monoclinic K2Sc3Te6 in C2/m, no. 12, interchange of one Sc atom and one K atom, charge: 0 / ML-r²SCAN+rVV10 / close anti-site pair energy 1.64 eV
monoclinic CaLa2ZrSe6 in C2/c, no. 15 / ML-r²SCAN+rVV10 / formation energy -2.06 eV/atom
hexagonal GaAu3N4 in P63/m, no. 176, interchange of one N atom and one Au atom, charge: 0 / ML-r2SCAN / close anti-site pair energy 3.82 eV
cubic Cl2O in Fm-3m, no. 225, V_{O} center / ML-DD-RSH-CAM (remark: further charges may be stable) / E(+/0) - E_VBM 1.46 eV
tetragonal AgAlSe2(110)/cubic RbBr(100) heterostructure, coincidence cell 2 / ML-r²SCAN+rVV10 with HSE06 band edges / valence band discontinuity ΔE_v (positive if higher in AgAlSe2) 1.34 eV
orthorhombic CaAg2GeS4 in I222, no. 23 / ML-r²SCAN and r²SCAN+rVV10 / static dielectric constant κ 15.0
TiIr3 contact to AlN(0001) / ML-r²SCAN with HSE06 band edges (remark: this method failed a lab check) / electron barrier height 3.18 eV
orthorhombic Y6Sn2Ge in Amm2, no. 38 / ML-r2SCAN / plasma energy ħω_p 1.74 eV
BeW on amorphous ZrO2 / ML-r2SCAN (remark: a learned potential made the glass; this method failed a lab check) / EWF 3.92 eV
monoclinic MnSn2Se4 in P21/m, no. 11 / ML-HSE06 / predicted VBM–CBM gap 0.48 eV
Pd4Al3Si in R3 / ML-r2SCAN / plasma energy ħω_p 4.47 eV
monoclinic K2RbInBr4 in P2/m, no. 10 / ML-r²SCAN+rVV10 / m_h 4.2 m0